Sc2Mg6Ni (space group C2/m)
functional: ML-r2SCAN
single-crystal elastic constant C12: 36 GPa